Crystal & Symmetry & Functional & Birefringence at long wavelengths \\
\hline
AsON & P4/nmm & ML-r²SCAN shifted to the HSE06 gap + SOC & 0.22 \\
NaBeAsO4 & I-4 & ML-r²SCAN shifted to the HSE06 gap & 0.013 \\
CsYSiS4 & P21 & ML-r²SCAN shifted to the HSE06 gap & 0.07 \\
Na2CaGeBr6 & R3 & ML-r²SCAN shifted to the HSE06 gap + SOC & 0.011 \\
K3Na2Mg3Be2Bi3Te2 & P-1 & ML-r²SCAN+rVV10 shifted to the HSE06 gap & 0.17 \\
Ba2HfThAs4O16 & Cm & ML-r²SCAN shifted to the HSE06 gap & 0.027 \\
Mg2SnTe2I2 & R-3m & ML-r²SCAN+rVV10 shifted to the HSE06 gap & 0.16 \\
Rb3LaBi2Se6 & C2/m & ML-r²SCAN shifted to the HSE06 gap + SOC & 0.3 \\
CaLaAgS2Se & I-4 & ML-r²SCAN+rVV10 shifted to the HSE06 gap & 0.04 \\
Ra4As2PtF6 & P312 & ML-r²SCAN+rVV10 shifted to the HSE06 gap & 0.5 \\
Li3AgHC2N3 & P-1 & ML-r²SCAN shifted to the HSE06 gap & 0.4 \\
Cr7InBrN14F16 & C2/m & ML-r²SCAN+rVV10 shifted to the HSE06 gap & 0.5 \\
TlAlSe2 & C2/c & ML-r²SCAN+rVV10 shifted to the HSE06 gap & 0.11 \\
KLiCeO3 & P21/m & ML-r²SCAN+rVV10 shifted to the HSE06 gap & 0.16 \\
zinc peroxide & P-3m1 & ML-r²SCAN+U+rVV10 shifted to the HSE06 gap & 0.18 \\
Mn2SnO5 & Pnnm & ML-r²SCAN+U shifted to the HSE06 gap & 0.17 \\
RbPAs2O7 & C2 & ML-r²SCAN shifted to the HSE06 gap & 0.05 \\
SrPbTiSnS6 & Pmn21 & ML-r²SCAN+rVV10 shifted to the HSE06 gap & 0.22 \\
La2TiNiO6 & C2/m & ML-r²SCAN+U shifted to the HSE06 gap & 0.04 \\
K2CuSrCl6 & Cc & ML-r²SCAN+U+rVV10 shifted to the HSE06 gap & 0.06 \\
AgCd3Al4Te8 & P1 & ML-r²SCAN+rVV10 shifted to the HSE06 gap & 0.03 \\
CrHfVS4 & Cm & ML-r²SCAN shifted to the HSE06 gap & 0.4 \\
Cs2Rb4Cd2O5 & C2/m & ML-r²SCAN shifted to the HSE06 gap & 0.11 \\
Mg8NbHg3Te6Se6 & P-1 & ML-r²SCAN+rVV10 shifted to the HSE06 gap & 0.15 \\
TlSb(VO4)2 & P-3 & ML-r²SCAN shifted to the HSE06 gap & 0.03 \\
K2CaCeF8 & P-1 & ML-r²SCAN shifted to the HSE06 gap & 0.04 \\
Ge14H10F3NO & P-1 & ML-r²SCAN+rVV10 shifted to the HSE06 gap & 0.26 \\
phenacite-type dilithium molybdate & - & ML-r²SCAN shifted to the HSE06 gap & 0.007 \\
As14O20(SO4) & Cm & ML-r²SCAN shifted to the HSE06 gap & 0.07 \\
Si4H7BF2N2O2 & P-1 & ML-r²SCAN+rVV10 shifted to the HSE06 gap & 0.05 \\
CdLa2F8 & R-3 & ML-r²SCAN shifted to the HSE06 gap & 0.013 \\
SnGe & P42/mnm & ML-r²SCAN shifted to the HSE06 gap & 0.05 \\